These calculated values have been blurred a little, so none is exact

compound & system & theory & result \\
\hline
polar orthorhombic HfO2 & O vacancy directly beside one F atom in place of a host O atom & approximate HSE06 & +1/0 level, VBM-referenced 4.69 eV \\
silicon & interstitial H and Bi at a site normally held by Si side by side & approximate HSE06 & charge-neutral pair binding energy 1.86 eV \\